Estimated by a model fitted to DFT

According to ML-estimated r²SCAN+rVV10, Fd-3m MgCu2(100) on Im-3m W(110) has a work of separation of 3.61 J/m². According to ML-estimated r²SCAN+rVV10, the Pd4Se(001)/K3OI(100) interface (remark: this method failed a lab check: work of separation) has a work of separation of 1.76 J/m². According to ML-estimated r²SCAN+rVV10, the Pt3Ge(112)/molybdenum monoboride (001) interface has a work of separation of 3.57 J/m². At the ML-estimated r²SCAN+rVV10 level, P63/mcm Ti5Si3(0001) on Fd-3m Bi2Ru2O7(111) shows a work of separation of 4.51 J/m². According to ML-estimated r²SCAN+rVV10, the gallium(100)/aluminum antimonide (111)B interface (remark: this method failed a lab check: work of separation) has a work of separation of 1.1 J/m². At the ML-estimated r²SCAN+rVV10 level, the manganese antimonide (10-10)/NbRh3(100) interface shows a work of separation of 3.06 J/m². According to ML-estimated r²SCAN+rVV10, the argon(110)/antimony trisulfide (101) interface has a work of separation of 0.15 J/m². According to ML-estimated r²SCAN+rVV10, the ZnO2H2(001)/gallium borate (10-11) interface has a work of separation of 1.28 J/m². At the ML-estimated r²SCAN+rVV10 level, Cmcm YGe(111) on Fm-3m Cu(110) shows a work of separation of 2.6 J/m². According to ML-estimated r²SCAN+rVV10, silver(001) bonded to lanthanum phosphate (010) (remark: this method failed a lab check: a work of adhesion's change between two substrates) has a work of separation of 0.51 J/m². According to ML-estimated r²SCAN+rVV10, the trititanium aluminide (0001)/potassium oxide (111) interface (remark: this method failed a lab check: work of separation) has a work of separation of 0.61 J/m². According to ML-estimated r²SCAN+rVV10, the LaMg(110)/Ti3AlN(111) interface has a work of separation of 2.38 J/m². According to ML-estimated r²SCAN+rVV10, Pm-3m YPt3(100) on P4mm PbTiO3(210) (remark: this method failed a lab check: work of separation) has a work of separation of 1.87 J/m². At the ML-estimated r²SCAN+rVV10 level, Fm-3m ScSb(100) on Pnma ThSe2(101) (remark: this method failed a lab check: work of separation) shows a work of separation of 0.5 J/m². At the ML-estimated r²SCAN+rVV10 level, vanadium(110) bonded to divanadium carbide (111) (remark: this method has passed no lab check, and failed one on pairs that react) shows a work of separation of 4.82 J/m². At the ML-estimated r²SCAN+rVV10 level, the chrome carbide (101)/scandium trialuminide (100) interface shows a work of separation of 3.66 J/m².